Co(BrO3)2 (P21) was studied in ML-r2SCAN, where its predicted band gap equals 1.51 eV.

Within ML-r2SCAN+rVV10, Ba4Na2SO8 (I-42d) is found to have a predicted band gap of 3.27 eV.

Mg4NbPt4Ga (Cmmm) was studied in ML-r2SCAN, where its predicted band gap equals 0.00 eV.

Within ML-r2SCAN, Hf4Ru3Zn (Pmmm) is found to have a predicted band gap of 0.00 eV.